At the ML-r²SCAN level, an AuRu electrode on a-Al2O3 (remark: a learned potential made the glass; this method failed a lab check) shows an effective work function of 4.83 eV.
At the ML-PBEsol+U level, Ra2CoWO6 (P42/m) (remark: without LO-TO splitting) shows a top zone-centre optical mode of 787 cm⁻¹.
According to ML-r²SCAN, a (21-30)-oriented ZnBe3Se4 surface (P63mc) has a valence band maximum below the vacuum level of 6.15 eV.
At the ML-r²SCAN level, BaPrAlTiS6 (P21/m) (remark: 4f levels left out) shows an estimated bandgap energy of 0.98 eV.
According to ML-r²SCAN, Mg5Sn2 (Cmcm) has a Drude plasma frequency of 4.37 eV.
According to ML-r²SCAN with HSE06's shift, melt-quenched amorphous Se80Sb10Ge10 (remark: a learned potential made the glass; this method failed a lab check) has an estimated Tauc band gap of 1.49 eV.
According to ML-r²SCAN+rVV10, a (110)-oriented Ag2BiGaTe4 surface (Fmm2) (from the bulk band edges) has a valence band maximum below the vacuum level of 4.96 eV.
At the ML-r²SCAN+rVV10 level, melt-quenched amorphous Si0.71Al0.19Zr0.1O0.49N0.95 (remark: a learned potential made the glass) shows a volumetric mass density of 3.24 g/cm³.
According to ML-HSE06 + SOC, the GaAsSb (Sb content 75%)/In0.875Ga0.125As0.5P0.5 heterojunction (substrate: InP(001)) (remark: this method failed a lab check) has a valence-band offset (GaAs0.25Sb0.75 minus In0.875Ga0.125As0.5P0.5) of 0.79 eV.
According to ML-DD-r²SCANH with spin-orbit coupling, LiAl2AsSe2 (I-4m2) has an estimated bandgap energy of 3.19 eV.
At the ML-r²SCAN with HSE06 band edges level, C at the O position (C_{O}) in Ba(ClO3)2·H2O (C2/c) (remark: further charges may be stable) shows an ε(+/0) − E_v of 2.51 eV.
According to ML-r²SCAN, the (0001) surface of LiIn12Rh3 (R-3m) has a specific surface energy of 0.55 J m⁻².
At the ML-r²SCAN+rVV10 with HSE06 band edges level, 1L ZrS3 in contact with IrO2 (110) (remark: this method failed a lab check) shows an electron Schottky barrier of 0.75 eV.
According to ML-r²SCAN+rVV10 with HSE06 band edges, the CuAu (101)/SrSnO3 (001) (orthorhombic perovskite structure) interface has an electron Schottky barrier of 0.61 eV.
At the ML-RPBE level, a (100)-oriented ScPtSi surface (Pnma) shows a RPBE-calculated hydrogen adsorption energy ΔE_H* of -0.34 eV.
At the ML-HSE06 + SOC level, the GaAsSb (Sb content 81.25%)/InAlSb (In content 6.25%) heterojunction (substrate: InAs0.8125Sb0.1875(001)) (remark: this method failed a lab check) shows a valence-band offset (GaAs0.1875Sb0.8125 minus In0.0625Al0.9375Sb) of 0.44 eV.